Estimated by a model fitted to DFT

Formula	Functional	Remark	W_sep [J m-2]
Pmmn Ag3Sn(100) on Fm-3m SrF2(110)	estimated r2SCAN+rVV10	this method failed a lab check: work of separation	0.42
film of Pm3̄m ThRh₃(110) on Im3̄m Cr(100)	estimated r2SCAN+rVV10	-	4.98
Pmmn TaNi3(001) on P-1 Mg2V2O7(010)	estimated r2SCAN+rVV10	this method failed a lab check: work of separation	1.35
film of Pm3̄n Cr₃Si(100) on Pm3̄n Nb₃Pt(100)	estimated r2SCAN+rVV10	-	4.61
film of Pm3̄m RbGeI₃(100) on Fm3̄m SrS(100)	estimated r2SCAN+rVV10	-	0.33
film of C2/m CoGe(001) on Pnnm PtGe₂(010)	estimated r2SCAN+rVV10	-	2.85
film of P3̄m1 PtSe₂(0001) on Cmcm TaB(001)	estimated r2SCAN+rVV10	-	1.68
film of Fm3̄m YP(100) on P6₃/mmc Re(101̄0)	estimated r2SCAN+rVV10	-	2.88
film of I4/mcm W₅Si₃(101) on P4/mbm Hf₃Ge₂(110)	estimated r2SCAN+rVV10	-	4.41
film of P4/nmm Ta₂Se(001) on P4/mmm CuAu(110)	estimated r2SCAN+rVV10	-	0.91
film of P6₃/mcm Ta₅N₆(0001) on P6₃/mmc Nb₄AlC₃(0001)	estimated r2SCAN+rVV10	-	2.63
film of Immm V₃B₄(110) on Fm3̄m HoTe(100)	estimated r2SCAN+rVV10	-	2.09